Estimated by a model fitted to DFT

ML-predicted r2SCAN+rVV10 run on Ni₃Sn₄ (100) [C2/m]/AlF₃ (101̄1) [R3̄c] stack (remark: this method failed a lab check: work of separation) finished: work of separation = 0.62 J/m²
ML-predicted r2SCAN+rVV10 run on TaAs₂ (101̄) [C2/m]/Ta₃B₂ (110) [P4/mbm] stack finished: work of separation = 3.92 J/m²
ML-predicted r2SCAN+rVV10 run on Gd₂BiO₂ (103) [I4/mmm]/NbAs (103) [I4₁md] stack finished: work of separation = 1.22 J/m²
ML-predicted r2SCAN+rVV10 run on Ti₆Ge₅ (110) [Ibam]/NbAu₂ (101̄0) [P6/mmm] stack finished: work of separation = 3.86 J/m²
ML-predicted r2SCAN+rVV10 run on TaN (100) [Fm3̄m]/CaSc₂O₄ (100) [Pnma] stack (remark: this method failed a lab check: work of separation) finished: work of separation = 1.45 J/m²
ML-predicted r2SCAN+rVV10 run on Fm-3m TaC(100) on Immm CsS(011) (remark: this method failed a lab check: work of separation) finished: work of separation = 0.43 J/m²
ML-predicted r2SCAN+rVV10 run on TiSi (001) [Pnma]/SnSe (100) [Pnma] stack (remark: this method failed a lab check: work of separation) finished: work of separation = 1.11 J/m²
ML-predicted r2SCAN+rVV10 run on CuTe (001) [Pmmn]/Ta₃AlC₂ (0001) [P6₃/mmc] stack finished: work of separation = 1.72 J/m²
ML-predicted r2SCAN+rVV10 run on Y (0001)/PbF₂ (111) stack (remark: this method failed a lab check: a work of adhesion's change between two substrates) finished: work of separation = 2.69 J/m²
ML-predicted r2SCAN+rVV10 run on Zr₃Ge (100) [P4₂/n]/Zr₃Si (100) [P4₂/n] stack finished: work of separation = 4.37 J/m²
ML-predicted r2SCAN+rVV10 run on ScS (100) [Fm3̄m]/LaAlO₃ (011̄2) [R3̄c] stack (remark: this method failed a lab check: work of separation) finished: work of separation = 1.56 J/m²
ML-predicted r2SCAN+rVV10 run on YSi (001) [Cmcm]/WS₂ (0001) [P6₃/mmc] stack (remark: this method failed a lab check: work of separation) finished: work of separation = 0.83 J/m²
ML-predicted r2SCAN+rVV10 run on Ti₆O (0001) [P3̄1c]/AlSb (100) [F4̄3m] stack (remark: this method failed a lab check: work of separation) finished: work of separation = 2.76 J/m²
ML-predicted r2SCAN+rVV10 run on P63/mmc Tm(0001) on P21/m TaSe3(10-1) finished: work of separation = 2.94 J/m²
ML-predicted r2SCAN+rVV10 run on La₁₀Si₈O₃ (101̄0) [P6/mmm]/ZnCO₃ (101̄4) [R3̄c] stack (remark: this method failed a lab check: work of separation) finished: work of separation = 1.19 J/m²
ML-predicted r2SCAN+rVV10 run on TaN (112̄0) [P6̄2m]/CoSi (100) [P2₁3] stack finished: work of separation = 2.08 J/m²